Estimated by a model fitted to DFT

Pm-3m TiIr3(100) on a Pm-3m tetrairon nitride (111) substrate
functional: ML-predicted r²SCAN+rVV10
interfacial work of separation: 5.45 J/m2

P4/mbm Ta3B2(111) on P4mm BaTiO3(110)
functional: ML-predicted r²SCAN+rVV10
remark: this method failed a lab check: work of separation
interfacial work of separation: 2.08 J/m2

P-3m1 nickel ditelluride (0001) on a R-3 Pd20Te7(11-20) substrate
functional: ML-predicted r²SCAN+rVV10
interfacial work of separation: 1.29 J/m2

Fm-3m Co2MnSi(110) on a P6/mmm yttrium diboride (11-20) substrate
functional: ML-predicted r²SCAN+rVV10
interfacial work of separation: 3.14 J/m2

I41/amd dimolybdenum nitride (001) on a Pm-3m barium zirconate (100) substrate
functional: ML-predicted r²SCAN+rVV10
remark: this method failed a lab check: work of separation
interfacial work of separation: 2.84 J/m2

Fd-3m LaRh2(110) on a Fd-3m TiW(110) [bcc (110)] substrate
functional: ML-predicted r²SCAN+rVV10
interfacial work of separation: 4.36 J/m2

Pm-3m LaPd3(111) on a Pm-3m Ti3AlN(111) substrate
functional: ML-predicted r²SCAN+rVV10
interfacial work of separation: 3.26 J/m2

Pm-3m RuAl(111) on Cmcm HfSi2(001)
functional: ML-predicted r²SCAN+rVV10
interfacial work of separation: 4.88 J/m2

I41/a strontium molybdate (101) on a P63mc gallium nitride (10-10) substrate
functional: ML-predicted r²SCAN+rVV10
interfacial work of separation: 1.04 J/m2

I4/mmm molybdenum disilicide (001) on a C2/m Nb6C5(11-1) substrate
functional: ML-predicted r²SCAN+rVV10
interfacial work of separation: 3.25 J/m2

Pmn21 Cu2HgSiSe4(010) on a P3121 selenium(10-10) substrate
functional: ML-predicted r²SCAN+rVV10
interfacial work of separation: 0.21 J/m2

Fd-3m ScNi2(110) on a P213 PtAl(110) substrate
functional: ML-predicted r²SCAN+rVV10
interfacial work of separation: 4.37 J/m2